Machine-learning estimates, not calculations

## 4H-SiC, Ti on Si's site next to interstitial Ni
ML-HSE06 results
energy released by the reaction Ti_Si(0) + Ni_i(0) → Ti_Si–Ni_i(0): 0.55 eV

## monoclinic HfO2, extra, interstitial O atom beside a Hf vacancy
ML-HSE06 results
binding energy at E_F = mid-gap: 0.54 eV